* In2O(PO4) (#2), fluorine substitutional on oxygen: ML-r2SCAN with HSE06 band edges (remark: further charges may be stable) transition level below conduction band (+1/0) 0.12 eV
* chalcopyrite ZnSiSb2, indium substitutional on zinc: ML-r2SCAN with HSE06 band edges (remark: further charges may be stable) transition level below conduction band (+1/0) 0.02 eV
* cubic antiperovskite Sr3BiN, selenium substitutional on bismuth: ML-HSE06 hybrid DFT (remark: further charges may be stable) transition level below conduction band (+1/0) 0.00 eV
* CuMg2GaSe4 (I-42m), V on Cu's site: ML-HSE06 hybrid DFT (remark: further charges may be stable) transition level below conduction band (+1/0) 0.23 eV
* WO(Sb2O7) (#12), native oxygen interstitial: ML-HSE06 hybrid DFT (remark: further charges may be stable) transition level below conduction band (+1/0) 1.66 eV
* SrMg2Bi2 (P-3m1), Tb on Sr's site: ML-HSE06 hybrid DFT (remark: further charges may be stable; 4f levels left out) transition level below conduction band (+1/0) 0.02 eV
* RuGeO4 (#12), missing ruthenium atom: ML-HSE06 hybrid DFT (remark: further charges may be stable) transition level below conduction band (+1/0) 1.42 eV
* Ba2MgGe2O7 (P-421m), Ni on O's site: ML-HSE06 hybrid DFT (remark: further charges may be stable) transition level below conduction band (+1/0) 3.13 eV